Estimates for ideal, clean interfaces

antifluorite Rh$_2$P(110) on a bct In(110) substrate | estimated r²SCAN+rVV10 | interface separation energy: 2.53 J m-2
tetragonal PaAs$_2$(001) on a B2 NdCd(111) substrate | estimated r²SCAN+rVV10 | interface separation energy: 1.84 J m-2
orthorhombic ZrPtGe(001) on a trigonal AgScSe$_2$(0001) substrate | estimated r²SCAN+rVV10 (remark: this method failed a lab check: work of separation) | interface separation energy: 1.83 J m-2
orthorhombic Cu$_3$Sn(021) on a D03-ordered Fe$_3$Al(110) substrate | estimated r²SCAN+rVV10 | interface separation energy: 3.23 J m-2
Pm-3m PrMg(110) on Pm-3m PrHg(111) | estimated r²SCAN+rVV10 | interface separation energy: 1.77 J m-2
hexagonal close-packed Os(10$\bar{1}$0) on a cubic PbSe(100) substrate | estimated r²SCAN+rVV10 (remark: this method failed a lab check: work of separation) | interface separation energy: 2.19 J m-2
hexagonal PtSn(10$\bar{1}$0) on a hexagonal LiO(0001) substrate | estimated r²SCAN+rVV10 (remark: this method failed a lab check: work of separation) | interface separation energy: 1.67 J m-2
NiGe(210)–Sr(001) interface | estimated r²SCAN+rVV10 (remark: this method has passed no lab check, and failed one on pairs that react) | work of interfacial separation per unit area: 2.05 J m-2
Pnma PdSi(011) on P63/mmc BN(0001) | estimated r²SCAN+rVV10 (remark: this method failed a lab check: work of separation) | interface separation energy: 0.35 J m-2
fcc Cu(111) on a tetragonal MoO$_2$(100) substrate | estimated r²SCAN+rVV10 | interface separation energy: 1 J m-2
wurtzite-stannite Cu$_2$HgSiSe$_4$(110) on a monoclinic HfO$_2$(10$\bar{1}$) substrate | estimated r²SCAN+rVV10 | interface separation energy: 0.55 J m-2
Pm-3m SmRh(111) on Pm-3m RuAl(111) | estimated r²SCAN+rVV10 | interface separation energy: 4.28 J m-2